Estimates for ideal, clean interfaces

With surrogate r2SCAN+rVV10, we obtain for the L12 Ni₃Si (100)/NaCl-type LiI (100) interface (remark: this method failed a lab check: work of separation) an ideal work of separation of 0.95 J/m². With surrogate r2SCAN+rVV10, we obtain for Cmcm ScGe(001) on Pnma Cr3C(011) an ideal work of separation of 3.55 J/m². Calculations on the hexagonal TaSi₂ (101̄0)/cubic LaMg (110) interface with surrogate r2SCAN+rVV10 yield an ideal work of separation of 2.95 J/m². With surrogate r2SCAN+rVV10, we obtain for the NaCl-type PaN (111)/cubic LaSb (100) interface an ideal work of separation of 1.75 J/m². Calculations on Pm-3n V3Ge(111) on Cmce Ga(001) with surrogate r2SCAN+rVV10 yield an ideal work of separation of 3.5 J/m². With surrogate r2SCAN+rVV10, we obtain for the tetragonal ZrH₂ (101)/orthorhombic PdGe (101) interface an ideal work of separation of 2.22 J/m². With surrogate r2SCAN+rVV10, we obtain for the CsCl-type TiTc (110)/body-centered cubic Ra (100) interface an ideal work of separation of 1.49 J/m². With surrogate r2SCAN+rVV10, we obtain for the cubic ScSb (100)/AlB2-type YbSi₂ (112̄0) interface an ideal work of separation of 1.08 J/m². Calculations on the cubic CdS (100)/cubic SrCl₂ (111) interface with surrogate r2SCAN+rVV10 yield an ideal work of separation of 0.35 J/m². With surrogate r2SCAN+rVV10, we obtain for the orthorhombic Nb₂C (100)/tetragonal Ba₂Nb₅O₉ (001) interface an ideal work of separation of 2.57 J/m². Calculations on the orthorhombic OsP₂ (001)/corundum-type Mg₄Nb₂O₉ (0001) interface with surrogate r2SCAN+rVV10 yield an ideal work of separation of 0.91 J/m². Calculations on the hexagonal Ho (0001)/B2 NdZn (110) interface with surrogate r2SCAN+rVV10 yield an ideal work of separation of 2.42 J/m². Calculations on the cubic Ca (100)/cubic Ba₃SnO (100) interface with surrogate r2SCAN+rVV10 yield an ideal work of separation of 1.27 J/m². Calculations on Pm-3m Ni3Ge(110) on C2/m SrBi2O4(100) with surrogate r2SCAN+rVV10 (remark: this method failed a lab check: work of separation) yield an ideal work of separation of 1.45 J/m². Calculations on the tetragonal LaCuOSe (101)/hexagonal ZnO (101̄0) interface with surrogate r2SCAN+rVV10 yield an ideal work of separation of 1.05 J/m². Calculations on the cubic ZnSe (110)/cubic BAs (110) interface with surrogate r2SCAN+rVV10 yield an ideal work of separation of 0.56 J/m². With surrogate r2SCAN+rVV10, we obtain for the delafossite PtCoO₂ (0001)/hexagonal Pm (0001) interface an ideal work of separation of 5.77 J/m². Calculations on the tetragonal Co₂B (101)/trigonal Se (101̄0) interface with surrogate r2SCAN+rVV10 (remark: this method failed a lab check: work of separation) yield an ideal work of separation of 2.46 J/m². Calculations on the orthorhombic perovskite NdRhO₃ (100)/cubic Cu₃NbS₄ (110) interface with surrogate r2SCAN+rVV10 yield an ideal work of separation of 1.42 J/m². Calculations on Fm-3m LiI(111) on Cmcm SnSe(010) with surrogate r2SCAN+rVV10 yield an ideal work of separation of 0.34 J/m². With surrogate r2SCAN+rVV10, we obtain for the NbC (001)–K (110) interface (remark: this method has passed no lab check, and failed one on pairs that react) an ideal work of separation of 0.74 J/m². With surrogate r2SCAN+rVV10, we obtain for the tetragonal FeGa₃ (101)/orthorhombic PtO₂ (010) interface an ideal work of separation of 4.02 J/m². With surrogate r2SCAN+rVV10, we obtain for the orthorhombic CoB (210)/B2 NdCd (110) interface an ideal work of separation of 3.09 J/m². Calculations on the cubic TiIr₃ (110)/cubic MgAg (110) interface with surrogate r2SCAN+rVV10 yield an ideal work of separation of 3.57 J/m².